Calculated results with some random noise added

polar orthorhombic HfO2, complex of a Mg atom occupying a Hf site and a H atom at an interstitial site; approximate HSE06; -1/-3 level, VBM-referenced 4.6 eV